ML estimates for materials that may not exist (not simulated directly):

CaGa2Ti2O7(OH)2·H2O (Pna21, No. 33) / ML-DFT (r2SCAN) / m_e*: 8 m_e
Ag2MgGeTe4(001) surface (I-42m, No. 121) / ML-r²SCAN+rVV10 / ionization potential: 5.1 eV
CuMnF4 (copper manganese fluoride) (P21/c, No. 14) / ML-DFT (r2SCAN) / r2SCAN high-frequency relative permittivity: 3.1
Mg0.3125Cd0.6875Se/AlAs0.3125P0.4375Sb0.25 heterostructure on Al0.375Ga0.625As(001) / ML-HSE06 + spin-orbit coupling (remark: this method failed a lab check) / VBO (Cd0.6875Mg0.3125Se relative to AlAs0.3125P0.4375Sb0.25): -0.8 eV
tetragonal Mn3Ga(112) on a tantalum nitride (10-10) [P-6m2] substrate / ML-r²SCAN+rVV10 (remark: this method failed a lab check) / work of separation per unit area: 2.5 J m-2
CsSbS2(010) surface (P21/c, No. 14), from the bulk band edges / ML-r²SCAN+rVV10 / ionization potential: 4.5 eV
Ta3Sb3MoSiAs (C2221, No. 20) / ML-DFT (r2SCAN) / E_form: -0.3 eV atom⁻¹
ZnZrN (zinc zirconium nitride) (P3m1, No. 156), point defect Va_Zn (q = 0), Zn-rich / ML-DFT (r2SCAN) / E_f: 0.9 eV
SrHI homobilayer / ML-r²SCAN+rVV10 (remark: this method failed a lab check) / separation energy per unit area: 0.25 J m-2
non-crystalline Si0.45Al0.29B0.17P0.09O1.815 / ML-r²SCAN+rVV10 (remark: a learned potential made the glass) / ΔE_form: -2.9 eV atom⁻¹
BN (P63mc, No. 186), point defect Be_B / ML-DFT (r2SCAN) (remark: further charges may be stable) / transition level ε(0/−) measured from the VBM: 0.4 eV
antimony(01-12)/1L-WSSe (S side down) / ML-r²SCAN+rVV10 with HSE06 band edges (remark: this method failed a lab check) / n-type Schottky barrier: 0.4 eV